NiPdPt2O6 (Cmmm)
functional: ML-DFT-r2SCAN
formation energy: -0.79 eV/atom